Machine-learning estimates, not calculations

baddeleyite-type hafnium(IV) oxide, Ba_{Hf}-I_{O} associate by ML-predicted HSE06 => association energy (positive = bound) for Fermi level at the host's own trapped hole's level 1.54 eV